Surrogate-model predictions

Formula	Space group	System	Method	Remark	Result
monoclinic ordered Hf₀.₅Zr₀.₅O₂	Pc	Be-Mg pair (Be_{Zr}–Mg_{Hf}), ordered arrangement of the alloy atoms	ML-estimated HSE06	-	E_bind (> 0 is attractive) for (Be_{Zr}–Mg_{Hf})⁰ formed from Be_{Zr}⁰ + Mg_{Hf}⁰ 1.89 eV
beta-gallium oxide	C2/m	Zn-Cr pair (Zn_{Ga}–Crᵢ)	ML-estimated HSE06	shallow levels aren't counted	ε(3+/2+) − Ev 0.29 eV
rhombohedral lanthanum aluminate	R3̄c	Fe-Si pair (Fe_{Al}–Si_{O})	ML-predicted HSE06	shallow levels aren't counted	ε(+/0) − Ev 2.65 eV
rutile tin dioxide	P4₂/mnm	Be-vacancy pair (Be_{Sn}–V_{Sn})	ML-estimated HSE06	shallow levels aren't counted	ε(-/2-) − Ev 1.87 eV
rutile TiO2	P42/mnm	Al on Ti's site next to interstitial C	estimated HSE06	-	E_bind (> 0 is attractive) for (Al_{Ti}–Cᵢ)⁴⁺ formed from Al_{Ti}⁰ + Cᵢ⁴⁺ 0.56 eV
zinc-blende InP	F-43m	As on In's site next to Cd on In's site	estimated HSE06	-	E_bind (> 0 is attractive) for (As_{In}–Cd_{In})⁻ formed from As_{In}⁰ + Cd_{In}⁻ 0.1 eV
beta-silicon carbide	-	O-K pair (O_{C}–Kᵢ)	surrogate HSE06	-	E_bind (> 0 is attractive) for (O_{C}–Kᵢ)²⁺ formed from O_{C}⁺ + Kᵢ⁺ 0.01 eV
cubic gallium phosphide	-	Sc-Zn pair (Sc_{Ga}–Zn_{Ga})	estimated HSE06	-	E_bind (> 0 is attractive) for (Sc_{Ga}–Zn_{Ga})⁻ formed from Sc_{Ga}⁰ + Zn_{Ga}⁻ 0.02 eV
orthorhombic disilicon dinitride oxide	Cmc2₁	Hf-Li pair (Hf_{Si}–Li_{Si})	ML-HSE06	shallow levels aren't counted	ε(+/0) − Ev 0.67 eV
α-alumina	-	Ge-Li pair (Ge_{Al}–Li_{Al})	ML-estimated HSE06	-	E_bind (> 0 is attractive) for (Ge_{Al}–Li_{Al})²⁺ formed from Ge_{Al}⁺ + Li_{Al}⁺ 0.03 eV
diamond-cubic Ge	Fd-3m	Pt on Ge's site next to S on Ge's site	estimated HSE06	-	E_bind (> 0 is attractive) for (Pt_{Ge}–S_{Ge})²⁺ formed from Pt_{Ge}⁰ + S_{Ge}²⁺ 1.04 eV
cubic gallium arsenide	F4̄3m	migration of the Sr_{Ga}–V_{Ga} pair, zinc-blende, q = -4	ML-predicted r2SCAN	-	migration barrier 2.43 eV
zinc-blende cadmium telluride	-	Fe-Zn pair (Fe_{Cd}–Zn_{Cd})	surrogate HSE06	-	E_bind (> 0 is attractive) for neutral pair from neutral constituents 0.05 eV
2H-tungsten diselenide	-	Cl-Li pair (Cl_{Se}–Liᵢ)	estimated HSE06	-	E_bind (> 0 is attractive) for (Cl_{Se}–Liᵢ)⁺ formed from Cl_{Se}⁰ + Liᵢ⁺ -0.04 eV
tetragonal tin monoxide	P4/nmm	interstitial Hf (Hfᵢ) diffusion, tetragonal, q = +1	estimated r2SCAN	-	migration barrier 1.3 eV
monoclinic IGZO	P2/m	Mn-Si pair (Mn_{Ga}–Si_{Ga}), ordered arrangement of the alloy atoms	ML-estimated HSE06	shallow levels aren't counted	ε(3+/2+) − Ev 0.05 eV